Properties predicted by machine learning (not first-principles results)

ML-r2SCAN+rVV10 run on Al2AsSe4 in P4/nnc finished: estimated VBM–CBM gap = 2.11 eV
ML-r2SCAN on a learned potential's paths run on CuAl in C2/m, Cu migration by the vacancy mechanism, path: the easiest finished: migration barrier = 1.47 eV
ML-HSE06+SOC run on InAs0.5625P0.4375/In0.5625Al0.4375P on InAs0.0625P0.9375(001) (remark: this method failed a lab check) finished: CBO (second layer relative to the first layer) = 0.66 eV
ML-r2SCAN run on TbCo4Ag in F-43m finished: incompressibility = 133 GPa
ML-r2SCAN run on crystalline OsRh deposited on silica (remark: a learned potential made the glass) finished: work of separation with slabs frozen at the interface geometry = 0.58 J m-2
an ML model of a dielectric-dependent hybrid+SOC run on interface of BaTi0.25Hf0.75O3 with barium titanate, coherently strained to (001)-oriented LaScO3 (remark: this method failed a lab check) finished: CBO (second layer relative to the first layer) = -0.83 eV
ML-r2SCAN run on Mn5GaSb3 in P6_3/mcm finished: shear modulus G = 33.0 GPa
ML-PBEsol run on Co3NiIr5Zn in Cm finished: shear modulus G = 139 GPa
ML-HSE06 run on Mg5Zn13Se10S8 in P1 finished: estimated VBM–CBM gap = 3.03 eV
ML-r2SCAN run on BaLi2PbS4 in P3_121, (01-11) face, from the bulk band edges finished: IP = 5.64 eV
ML-r2SCAN+rVV10 with HSE06 band edges run on zirconium(0001)/1L gallium selenide (remark: this method failed a lab check) finished: Ec − EF at the interface = 1.60 eV
ML-r2SCAN run on ZnCoON in P4/nmm, (104) face, from the bulk band edges finished: IP = 5.28 eV
ML-r2SCAN+rVV10 run on tetragonal zirconia(100)/cubic YAG(110) interface (remark: this method failed a lab check) finished: separation work = 3.00 J m-2
ML-r2SCAN+rVV10 on a learned potential's paths run on cobalt monophosphide in Cmc2_1, P vacancy hopping, path: the easiest finished: migration barrier = 1.14 eV
ML-r2SCAN+rVV10 run on Dy6TmS8 in Fm-3m, neutral S vacancy, S-rich finished: defect formation energy = 5.09 eV
ML-r2SCAN run on Li3PrS3 in R-3 finished: electron effective mass m* = 0.94 m_0
ML-r2SCAN run on DyMoBO6 in P2_1/c (remark: 4f levels left out) finished: estimated VBM–CBM gap = 3.73 eV
ML-r2SCAN+rVV10 run on C2/c BiO2(111) on Pnma YF3(101) (remark: this method failed a lab check) finished: separation work = 0.88 J m-2
ML-r2SCAN+rVV10 with HSE06 band edges run on PdBi2/1L gallium telluride (remark: this method failed a lab check) finished: Ec − EF at the interface = 0.38 eV
ML-HSE06+SOC run on interface of In0.75Ga0.25As0.375P0.625 with Ge0.25Si0.75, coherently strained to (110)-oriented InP (remark: this method failed a lab check) finished: VBO (first layer relative to the second layer) = -0.40 eV
ML-r2SCANh run on Na23Nb8O32 in P1 finished: estimated VBM–CBM gap = 2.01 eV
ML-r2SCAN+rVV10 with HSE06 band edges run on cubic silver oxide (110) on monoclinic HZO(001) [ferroelectric hafnia (100)] finished: VBO (film relative to the substrate) = 1.97 eV
ML-r2SCAN+rVV10 with HSE06 band edges run on monoclinic hafnium tritelluride (001) contact to trigonal calcium iodide (0001) (remark: this method failed a lab check) finished: Ec − EF at the interface = 2.45 eV
ML-r2SCAN run on TiNbC2 in R-3m finished: plasma frequency = 6.01 eV